Estimates, from a fitted model

# ML-estimated lattice constant a [angstroms]
Re4CeSb12 (#204): 9.66
Nb0.138Sc0.012Ti0.84Cr2.01 (#227): 7.49
Fe0.3Ag0.7Cr2S4 (F-43m): 10.00
Ti2Rh3Se2 (R-3m): 6.92
Ru0.84Mo0.16Al2 (#194): 5.169
BiAgCs2F6 (#225): 9.62
CaFe0.1588Co1.4292Ni0.302As2 (#139): 4.037
La3Ga2.28Al2.72SnO14 (P321): 8.29
Ge5Te4S (#160): 4.343
La0.2Ba1.8NiO4 (I4/mmm): 5.093
Tm2Zr2O7 (Fd-3m): 9.95
Al3Sc0.61Hf0.39 (#221): 4.156
Sn2CdLu2 (#127): 7.95
CaAs0.98P0.02 (#194): 7.43
GdLi3P2 (P-3m1): 4.122
NaCuN3C6 (#146): 10.26